amorphous Sb38S44Te18 was studied in ML-r2SCAN meta-GGA (remark: a learned potential made the glass), where its static dielectric constant equals 30.2.
Within ML-r2SCAN meta-GGA, amorphous Si69Y16Mg15 oxide (remark: a learned potential made the glass) is found to have a static dielectric constant of 6.67.
Within ML-r2SCAN meta-GGA, melt-quenched amorphous 57.1SiO2·15.7P2O5·14.3Nb2O5·12.9Al2O3 (remark: a learned potential made the glass) is found to have a static dielectric constant of 6.01.
melt-quenched amorphous Ge19Te62S19 was studied in ML-r2SCAN meta-GGA (remark: a learned potential made the glass), where its static dielectric constant equals 21.1.
Within ML-r2SCAN meta-GGA, melt-quenched amorphous 45.3La2O3·25.6P2O5·29.1WO3 (remark: a learned potential made the glass) is found to have a static dielectric constant of 14.8.
amorphous Si52Al27Nb21 oxide was studied in ML-r2SCAN meta-GGA (remark: a learned potential made the glass), where its static dielectric constant equals 6.36.
Within ML-r2SCAN meta-GGA, amorphous P86La14 oxide (remark: a learned potential made the glass) is found to have a static dielectric constant of 6.46.
Within ML-r2SCAN meta-GGA, melt-quenched amorphous Ti0.94Zn0.06O1.094N0.564 (remark: a learned potential made the glass) is found to have a static dielectric constant of 35.4.
amorphous Hf73Mg21Y6 oxide was studied in ML-r2SCAN meta-GGA (remark: a learned potential made the glass), where its static dielectric constant equals 18.0.
Within ML-r2SCAN meta-GGA, amorphous Zr67Si18La15 oxide (remark: a learned potential made the glass) is found to have a static dielectric constant of 19.8.
Within ML-r2SCAN meta-GGA, melt-quenched amorphous In8Ge17S75 (remark: a learned potential made the glass) is found to have a static dielectric constant of 7.36.
Within ML-r2SCAN meta-GGA, melt-quenched amorphous 49ZnO·46PbO·5BaO (remark: a learned potential made the glass) is found to have a static dielectric constant of 16.8.